Machine-learning estimates, not calculations

NiSi(111) [Pnma]/Pd₂B(010) [Pnnm] interface
functional: estimated r2SCAN+rVV10
work of separation: 3.22 J/m²

SrGa₂Te₄(110) [Cccm]/KYS₂(0001) [R-3m] interface
functional: estimated r2SCAN+rVV10
work of separation: 0.38 J/m²